Estimated by a model fitted to DFT

[estimated r2SCAN+rVV10] hexagonal LaZn5(10-10)/rhombohedral KYS2(10-14) stack (remark: this method failed a lab check: work of separation): W_sep = 0.95 J m-2
[estimated r2SCAN+rVV10] orthorhombic ZrGe2(010)/hexagonal Sr(0001) stack: W_sep = 2.27 J m-2
[estimated r2SCAN+rVV10] rhombohedral PdCoO2(01-15)/cubic Pd3Sn(100) stack: W_sep = 2.63 J m-2
[estimated r2SCAN+rVV10] Fe(110) on GaN(11−20) (wurtzite structure) (remark: this method failed its lab check): W_sep = 2.65 J m-2
[estimated r2SCAN+rVV10] trigonal GaPO4(0001)/cubic SrCl2(111) stack: W_sep = 1.14 J m-2
[estimated r2SCAN+rVV10] Sc(0001) on V2C(111) (ζ-Fe2N structure) (remark: this method has passed no lab check, and failed one on pairs that react): W_sep = 3.6 J m-2
[estimated r2SCAN+rVV10] cubic HoTe(100)/tetragonal Sn(100) stack: W_sep = 1.36 J m-2
[estimated r2SCAN+rVV10] Fm-3m Cu(100) on I4/mmm ZrH2(101): W_sep = 2.51 J m-2
[estimated r2SCAN+rVV10] Pt(001) on Al2O3(11−20) (corundum structure) (remark: this method failed a lab check: a work of adhesion's change between two substrates): W_sep = 1.45 J m-2
[estimated r2SCAN+rVV10] cubic SrHg(100)/cubic MgAg(110) stack: W_sep = 1.58 J m-2
[estimated r2SCAN+rVV10] hexagonal BN(0001)/orthorhombic KAs(010) stack: W_sep = 0.22 J m-2
[estimated r2SCAN+rVV10] B2 NdCd(110)/trigonal Ta2C(0001) stack: W_sep = 3.1 J m-2